Estimates for ideal, clean interfaces

Task: estimate the ML-estimated r²SCAN+rVV10 result for Ti3Al(0001)/BiTaO4(010) (remark: this method failed a lab check: work of separation).
Answer: separation work 2.05 J/m2

Task: estimate the ML-estimated r²SCAN+rVV10 result for NiAl(110) on Ga2O3(11−20) (corundum structure) (remark: this method failed a lab check: a work of adhesion's change between two substrates).
Answer: ideal work of separation (W_sep) 1.61 J/m2

Q: What does ML-estimated r²SCAN+rVV10 give for Pd4Se(001)/Ru5Si3(010)?
A: The separation work is 4.05 J/m2.

Task: estimate the ML-estimated r²SCAN+rVV10 result for Pnma Sr3GeO(100) on R-3m RbHoS2(0001).
Answer: separation work 0.94 J/m2

Q: What does ML-estimated r²SCAN+rVV10 give for YGa2(10-11)/ilmenite-type CaSnO3(01-12) (remark: this method failed a lab check: work of separation)?
A: The separation work is 1.75 J/m2.

Task: estimate the ML-estimated r²SCAN+rVV10 result for R-3c Al2O3(11-23) on Fm-3m RbI(100).
Answer: separation work 0.74 J/m2

Q: What does ML-estimated r²SCAN+rVV10 give for Ni2B(110)/AlNbO4(001) (remark: this method failed a lab check: work of separation)?
A: The separation work is 1.25 J/m2.

Q: What does ML-estimated r²SCAN+rVV10 give for Pm-3m TaIr3(100) on Pnma Ru4Si3(001)?
A: The separation work is 5.05 J/m2.

Task: estimate the ML-estimated r²SCAN+rVV10 result for TbAs(100)/TiC(100).
Answer: separation work 1.18 J/m2

Task: estimate the ML-estimated r²SCAN+rVV10 result for TiGe2(111)/Sc2O2S(0001) (remark: this method failed a lab check: work of separation).
Answer: separation work 0.36 J/m2

Task: estimate the ML-estimated r²SCAN+rVV10 result for Pd(110)/SrP(10-10) (remark: this method failed a lab check: work of separation).
Answer: separation work 2.85 J/m2

Task: estimate the ML-estimated r²SCAN+rVV10 result for Ti6O(0001)/AlTi4N3(0001).
Answer: separation work 4.8 J/m2

Task: estimate the ML-estimated r²SCAN+rVV10 result for V6Si5(010)/TaSi2(10-11).
Answer: separation work 4.03 J/m2

Q: What does ML-estimated r²SCAN+rVV10 give for P6/mmm BaAg5(0001) on Pm-3n V3Sb(111)?
A: The separation work is 2.27 J/m2.

Q: What does ML-estimated r²SCAN+rVV10 give for Pnma LaScO3(100) on P21/c XeF4(10-2)?
A: The separation work is 2.61 J/m2.

Task: estimate the ML-estimated r²SCAN+rVV10 result for Fm-3m NdSb(100) on Fm-3m NaCl(100) (remark: this method failed a lab check: work of separation).
Answer: separation work 0.21 J/m2

Task: estimate the ML-estimated r²SCAN+rVV10 result for LiGa(110)/BaCu2Se2(001) (remark: this method failed a lab check: work of separation).
Answer: separation work 1.61 J/m2

Q: What does ML-estimated r²SCAN+rVV10 give for cubic GeTe(111)/BiI3(01-12)?
A: The separation work is 0.43 J/m2.

Task: estimate the ML-estimated r²SCAN+rVV10 result for NbP(101)/AuZn(100).
Answer: separation work 2.58 J/m2

Task: estimate the ML-estimated r²SCAN+rVV10 result for HoN(100)/Na2HgO2(110).
Answer: separation work 0.84 J/m2

Task: estimate the ML-estimated r²SCAN+rVV10 result for Al(111)/Ta2Si(112).
Answer: separation work 3.73 J/m2

Q: What does ML-estimated r²SCAN+rVV10 give for Sr(001) on TiO2-ended SrTiO3(001) (cubic perovskite structure) (remark: this method failed a lab check: a work of adhesion's change between two substrates)?
A: The ideal work of separation (W_sep) is 1.94 J/m2.

Q: What does ML-estimated r²SCAN+rVV10 give for Ir2P(110)/CoGe2(111)?
A: The separation work is 2.85 J/m2.

Q: What does ML-estimated r²SCAN+rVV10 give for MnO2(100)/LiTaO3(11-20)?
A: The separation work is 2.9 J/m2.

Q: What does ML-estimated r²SCAN+rVV10 give for V(100)/KErS2(10-11) (remark: this method failed a lab check: work of separation)?
A: The separation work is 1.33 J/m2.

Task: estimate the ML-estimated r²SCAN+rVV10 result for AgCd2GaS4(110)/Cu2MgSiSe4(110).
Answer: separation work 0.78 J/m2

Task: estimate the ML-estimated r²SCAN+rVV10 result for AlP(110)/Na2O(110).
Answer: separation work 2.14 J/m2

Task: estimate the ML-estimated r²SCAN+rVV10 result for MoGe2(100)/Rh(100).
Answer: separation work 4.27 J/m2

Task: estimate the ML-estimated r²SCAN+rVV10 result for Ir(110)/PbTi3O7(001) (remark: this method failed a lab check: work of separation).
Answer: separation work 1.82 J/m2

Task: estimate the ML-estimated r²SCAN+rVV10 result for SrTl(100)/monoclinic MoO2(010).
Answer: separation work 2.24 J/m2

Task: estimate the ML-estimated r²SCAN+rVV10 result for P63/mmc AlTi4N3(0001) on P21/c Ca3WO6(10-1) (remark: this method failed a lab check: work of separation).
Answer: separation work 2.94 J/m2

Task: estimate the ML-estimated r²SCAN+rVV10 result for Cr2AlC(0001)/BaPd(010).
Answer: separation work 1.54 J/m2